Estimates, from a fitted model

For each compound: ML-estimated refractive index; ML-estimated static dielectric constant; ML-estimated heat of formation [eV/at.]; ML-estimated Debye temperature Θ_D [kelvins]; ML-estimated thermal conductivity [W/(m K)]
Cs2NiS2O14H12, 1.50 5.2 -1.37 278 1.09
MgH4NF3, 1.39 5.2 -1.88 499 3.45
EuCoO3, 2.83 20 -2.42 441 5.9
InTeF, 2.75 16 -1.39 174 1.79
K2Sr(CO3)2, 1.56 6.7 -2.23 332 1.35
Pb0.5244Eu0.0276Cd0.273Sr0.175F2, 1.66 17 -2.75 248 0.78
CdCsF6Rh, 1.59 6.2 -2.33 238 1.20
Na4BrClO4, 1.51 5.8 -1.26 285 1.18
Ti2SN2, 3.36 30 -1.60 610 8.6
Bi0.02Sb0.98NCl8O [No. 14], 1.84 4.7 -0.47 146 0.76
BaMg2(SO4)3, 1.60 7.3 -2.36 453 2.65
Be0.2Zn0.8O, 1.89 8 -2.06 490 13.7
Be0.5Zn0.5Br2, 1.78 5.1 -1.21 159 1.35
CsCoBr3, 1.83 6.5 -1.31 130 0.76
Be3Ga2O6, 1.79 9 -2.70 739 16.2
Gd0.8Bi0.2BrO [No. 129], 2.14 19 -2.80 221 1.26